Estimated by a model fitted to DFT

m-HfO2, one Co atom in an interstitial position next to the S_O substitutional defect by ML-HSE06 => binding energy of the pair in charge state +6 -1.38 eV
3C-SiC (F-43m), single Be atom replacing Si adjacent to substitutional Al on the Si site by estimated HSE06 => binding energy at E_F = the conduction band's bottom -1.03 eV
α-Al2O3 (R-3c), Cl interstitial paired with a Ni_i interstitial by surrogate HSE06 (remark: shallow levels aren't counted) => +4/+3 transition level relative to the CBM (downward) 7.86 eV